Estimates for ideal, clean interfaces

Task: estimate the ML-r²SCAN+rVV10 result for the I4/mmm K₂HgO₂ (001)/I4̄2d ZnSnP₂ (100) interface.
Answer: work of separation 0.55 J/m²